# Learned estimates of DFT results (not simulated directly)

[ML-r²SCAN with HSE06 band edges] monoclinic Be2Ge2N3P in C2, Be-on-Ge antisite defect (remark: further charges may be stable): (−1/0) CTL above the VBM = 0.38 eV
[ML-HSE06] rhombohedral MgPdF6 in R-3, F self-interstitial (remark: further charges may be stable): (−1/0) CTL above the VBM = 2.97 eV
[ML-r²SCAN+rVV10 with HSE06 band edges] orthorhombic Cd3SeS2 in Fdd2, Bi-for-Cd substitution (remark: further charges may be stable): (−1/0) CTL above the VBM = 1.99 eV
[ML-r²SCAN with HSE06 band edges] orthorhombic Cu2MgGeSe4 in Pmn21, Cu-on-Mg antisite defect (remark: further charges may be stable): (−1/0) CTL above the VBM = 0.07 eV
[ML-HSE06] tetragonal Ga2TeSe2 in I41md, Sb-for-Te substitution (remark: further charges may be stable): (−1/0) CTL above the VBM = 0.92 eV
[ML-r²SCAN with HSE06 band edges] monoclinic P2Te2O9 in Cc, Br-for-O substitution (remark: further charges may be stable): (−1/0) CTL above the VBM = 3.76 eV
[ML-r²SCAN with HSE06 band edges] monoclinic Ga3AlN4 in Pm, Sb-for-Ga substitution (remark: further charges may be stable): (−1/0) CTL above the VBM = 3.71 eV
[ML-DD-RSH-CAM] orthorhombic Cs2Hf3TiN6 in Ibca, Cs self-interstitial (remark: further charges may be stable): (−1/0) CTL above the VBM = 2.66 eV
[ML-r²SCAN with HSE06 band edges] pyrope (Mg3Al2Si3O12), As-for-Si substitution (remark: further charges may be stable): (−1/0) CTL above the VBM = 4.68 eV
[ML-r²SCAN with HSE06 band edges] FeAs4 in C2221, C on As's site (remark: further charges may be stable): (−1/0) CTL above the VBM = 0.71 eV
[ML-r²SCAN with HSE06 band edges] monoclinic Li11TiAs5 in Cm, As vacancy (remark: further charges may be stable): (−1/0) CTL above the VBM = 1.45 eV
[ML-r²SCAN with HSE06 band edges] trigonal Li3BiP2 in P-3m1, C-for-Bi substitution (remark: further charges may be stable): (−1/0) CTL above the VBM = 0.07 eV
[ML-HSE06] rhombohedral SbI3 in R-3, C-for-Sb substitution (remark: further charges may be stable): (−1/0) CTL above the VBM = 0.83 eV
[ML-r²SCAN with HSE06 band edges] polar orthorhombic ZrO2, W-for-Zr substitution (remark: further charges may be stable): (−1/0) CTL above the VBM = 4.63 eV
[ML-HSE06] orthorhombic ZnSiAsP in I212121, Cu-for-Zn substitution (remark: further charges may be stable): (−1/0) CTL above the VBM = 0.27 eV
[ML-r²SCAN with HSE06 band edges] β-ZnC2O4, N-for-O substitution (remark: further charges may be stable): (−1/0) CTL above the VBM = 1.97 eV
[ML-HSE06] monoclinic YScO2(O2) in Cm, F-for-O substitution (remark: further charges may be stable): (−1/0) CTL above the VBM = 1.97 eV
[ML-r²SCAN with HSE06 band edges] monoclinic Cu(IO3)2 in P21, C-for-O substitution (remark: further charges may be stable): (−1/0) CTL above the VBM = 2.62 eV
[ML-HSE06] tetragonal SrBe2N2 in I4/mcm, Ag-for-Sr substitution (remark: further charges may be stable): (−1/0) CTL above the VBM = 0.82 eV
[ML-r²SCAN+rVV10 with HSE06 band edges] tetragonal AgMg2InTe4 in I-42m, Li-for-Mg substitution (remark: further charges may be stable): (−1/0) CTL above the VBM = 0.21 eV
[ML-r²SCAN with HSE06 band edges] orthorhombic Ba3Al2F12 in Pnnm, O-for-F substitution (remark: further charges may be stable): (−1/0) CTL above the VBM = 3.46 eV
[ML-r²SCAN+rVV10 with HSE06 band edges] orthorhombic ScSbTe3 in Pnma, O-for-Sb substitution (remark: further charges may be stable): (−1/0) CTL above the VBM = 0.13 eV
[ML-HSE06] cubic BAs in F-43m, B-on-As antisite defect (remark: further charges may be stable): (−1/0) CTL above the VBM = 0.26 eV
[ML-HSE06] tetragonal Ga4GeSb2Te in I-42m, Mg-for-Ga substitution (remark: further charges may be stable): (−1/0) CTL above the VBM = 0.02 eV
[ML-HSE06] monoclinic LiHo2Sn2AuO8F2 in C2/c, Li vacancy (remark: further charges may be stable; 4f levels left out): (−1/0) CTL above the VBM = 0.60 eV
[ML-HSE06] trigonal Li4P2S6 in P-3m1, Br-for-S substitution (remark: further charges may be stable): (−1/0) CTL above the VBM = 2.20 eV
[ML-HSE06] monoclinic GaAl3N4 in Pm, Ga vacancy (remark: further charges may be stable): (−1/0) CTL above the VBM = 1.95 eV
[ML-HSE06] triclinic MgGe2O5 in P-1, Al-for-Ge substitution (remark: further charges may be stable): (−1/0) CTL above the VBM = 1.02 eV
[ML-r²SCAN+rVV10 with HSE06 band edges] tetragonal RbNaAsS3 in P-4m2, S vacancy (remark: further charges may be stable): (−1/0) CTL above the VBM = 2.57 eV
[ML-DD-RSH-CAM] ZrSiO4 in I41/amd, Si on Zr's site (remark: further charges may be stable): (−1/0) CTL above the VBM = 5.93 eV
[ML-HSE06] orthorhombic Hf2GeO6 in Pbcn, Ge vacancy (remark: further charges may be stable): (−1/0) CTL above the VBM = 1.80 eV
[ML-r²SCAN with HSE06 band edges] tetragonal ThTa2Al2SO9 in P4/nmm, Sm-for-Th substitution (remark: further charges may be stable; 4f levels left out): (−1/0) CTL above the VBM = 0.43 eV